compound, space group, case, method, remark, result
calcium terbium indium phosphide (Ca₂TbIn₇P₃), "I4̄m2, #119", -, ML-DFT-r2SCAN, -, formation energy -0.61 eV/atom
calcium tantalum oxide (CaTa₂O₆), "Pbcn, #60", -, ML-DFT-r2SCAN, -, mean linear thermal expansion at 300 K 6.6 ppm/K
glassy Zr₀.₆₂Hf₀.₂₉Y₀.₀₉Ox, -, -, ML-r2SCAN+rVV10, a learned potential made the glass, Young's modulus 140 GPa
As₂CaNiO₇(001) surface, "P1̄, #2", from the bulk band edges, ML-r2SCAN+U, -, ionization energy 7.92 eV
As₄In₂SiZn(010) surface, "C2/m, #12", -, ML-r2SCAN+rVV10, -, surface energy 0.71 J/m2
BaFe₃InO₈Sr, "P4/mmm, #123", -, ML-DFT-HSE06, -, electronic permittivity 4.88
glassy TiWOx (Ti:W = 82:18), -, -, ML-r2SCAN+rVV10, a learned potential made the glass, Young's modulus 95 GPa
BeMnO3, R-3c, -, ML-DFT-HSE06, -, estimated band gap 2.60 eV
neodymium rhenium boride (Nd₂Re₃B₆), "C2/c, #15", (010) facet, ML-DFT-r2SCAN, -, work function 3.32 eV
In4As3P, P-43m, Cl on P's site, ML-DD-RSH-CAM, further charges may be stable, transition level above valence band (+1/0) 0.67 eV
As₃Cs₂Sb₃Te(001) surface, "P2₁/c, #14", -, ML-r2SCAN+rVV10, -, ionization energy 3.76 eV
F₆OSiTi(213̄1) surface, "R3m, #160", from the bulk band edges, ML-DFT-HSE06, -, ionization energy 11.70 eV
SSe, "P1, #1", -, ML-DFT-HSE06, -, estimated band gap 2.09 eV
As₂Te₃(100) [C2/m] grown on KHgF₃(100) [Pm3̄m], -, -, ML-r2SCAN+rVV10, this method failed a lab check, work of separation 0.65 J/m²
potassium zinc arsenide (K₄ZnAs₂), "P4₂/m, #84", T = 300 K, ML-r2SCAN+rVV10, -, isotopically pure lattice thermal conductivity 1.02 W/(m K)
Sr-Al-Cu-Sn compound SrAl₂Cu₉Sn₂, "P3̄m1, #164", -, ML-DFT-r2SCAN, -, bulk modulus 95 GPa
Rh(001) on LiF(001) (rock salt structure), -, -, ML-r2SCAN+rVV10 with HSE06 band edges, -, electron barrier 6.41 eV
glassy silicon aluminum oxynitride (Si₀.₆₁Al₀.₃₉O₁.₀₉₉N₀.₄₇₁), -, -, ML-r2SCAN+rVV10, a learned potential made the glass, density 2.81 g/cm³
ZrB12 on β-Ga2O3(001), -, -, ML-r2SCAN with HSE06 band edges, this method failed a lab check, electron barrier 0.14 eV
Y2O3, Ia-3, Hf on Y's site, ML-DD-RSH-CAM, further charges may be stable, transition level above valence band (+1/0) 6.33 eV
"glassy Ge–As–Se (34 at.% Ge, 23 at.% As and 43 at.% Se)", -, -, ML-r2SCAN+rVV10, a learned potential made the glass, density 4.63 g/cm³
AgBiSeF2, Cmcm, -, ML-DFT-r2SCAN, -, shear modulus 21.5 GPa
Ir, "Fm3̄m, #225", single tin impurity atom, ML-DFT-r2SCAN, -, heat of solution from its element 0.57 eV
copper manganese indium sulfide (CuMn₂InS₄), "I4̄, #82", -, ML-r2SCANh, -, formation energy -0.93 eV/atom
aluminum antimonide (AlSb₂), "P2₁/c, #14", (100) facet, ML-DFT-r2SCAN, -, ionization energy 4.71 eV
glassy silicon lanthanum oxynitride (Si₀.₈₁La₀.₁₉O₁.₃₈₅N₀.₃₄₆), -, -, ML-r2SCAN+rVV10, a learned potential made the glass, formation energy -2.70 eV/atom
zinc aluminum arsenide (Zn₃AlAs₃), "C222₁, #20", "(012) facet, from the bulk band edges", ML-DFT-HSE06, -, ionization energy 5.10 eV
Ba2Ca2Mg, I4/mmm, (112) surface, "ML-BEEF-vdW, on RPBE's structures", -, adsorption energy of H by BEEF-vdW -0.59 eV
niobium titanium silicide (NbTi₄Si₃), "I4/mcm, #140", (102) facet, ML-DFT-r2SCAN, -, work function 4.01 eV
magnesium zirconium oxide (Mg₂ZrO₄), "Fd3̄m, #227", (110) facet, ML-DFT-r2SCAN, -, surface energy 1.63 J/m2
Hf-Fe-Os compound Hf₂FeOs, "Fm3̄m, #225", -, ML-DFT-r2SCAN, -, plasma frequency 3.40 eV
"Ge₀.₉₀₆₂₅Si₀.₀₉₃₇₅/Ge₀.₁₅₆₂₅Si₀.₈₄₃₇₅ interface, (001) orientation, at the in-plane lattice constant of GaAs", -, -, ML-HSE06 + spin-orbit coupling, this method failed a lab check, electron barrier from the first layer into the second -0.61 eV